| crystal | space group | case | theory | formation energy [eV] |
|---|---|---|---|---|
| triclinic Ba₉Br₈Rh₂S₂Sn₃ | P1, no. 1 | neutral Sn-site vacancy, tin-rich environment | ML-r2SCAN+rVV10 | 1.63 |